Estimates for ideal, clean interfaces

hexagonal YGa2(11-20)/β-ThCl4(100) by ML-predicted r2SCAN+rVV10 (remark: this method failed a lab check: work of separation) => work of interfacial separation 0.45 J m-2
CuPd(110) on Zr-ended ZrB2(0001) (aluminium diboride structure) by ML-predicted r2SCAN+rVV10 (remark: this method has passed no lab check, and failed one on pairs that react) => work of separation (WoS) 4.63 J m-2
Be(0001) on TiAl-terminated Ti3AlC(001) by ML-predicted r2SCAN+rVV10 (remark: this method has passed no lab check, and failed one on pairs that react) => work of separation (WoS) 2.84 J m-2
rhombohedral B13C2(0001)/cubic Pd3Sn(100) by ML-predicted r2SCAN+rVV10 => work of interfacial separation 3.88 J m-2
cubic La(111)/hexagonal Si3N4(0001) by ML-predicted r2SCAN+rVV10 (remark: this method failed a lab check: work of separation) => work of interfacial separation 3.61 J m-2
B2 HoRh(110)/hexagonal NiSb(10-10) by ML-predicted r2SCAN+rVV10 => work of interfacial separation 2.21 J m-2
rhombohedral PdCoO2(01-15)/hexagonal NbN(10-12) by ML-predicted r2SCAN+rVV10 => work of interfacial separation 4 J m-2
tetragonal Ta5Si3(110)/cubic MgAu(100) by ML-predicted r2SCAN+rVV10 => work of interfacial separation 3.09 J m-2